Q: What does ML-r2SCAN, quasi-harmonic to first order give for ZrYC2 in R-3m?
A: The r2SCAN-calculated average linear thermal expansivity at room temperature is 6.8 ×10⁻⁶ K⁻¹.

Q: What does ML-r2SCAN, quasi-harmonic to first order give for BaSn3O4 in P-62c?
A: The r2SCAN-calculated average linear thermal expansivity at room temperature is 15.4 ×10⁻⁶ K⁻¹.

Task: estimate the ML-r2SCAN, quasi-harmonic to first order result for PdMnFeSe4 in Imma.
Answer: r2SCAN-calculated average linear thermal expansivity at room temperature 12.1 ×10⁻⁶ K⁻¹

Task: estimate the ML-r²SCAN result for Ti8Cr3Fe9Si4 in P63/mmc.
Answer: direction-averaged coefficient of linear thermal expansion (CLTE) at room temperature 8.1 ×10⁻⁶ K⁻¹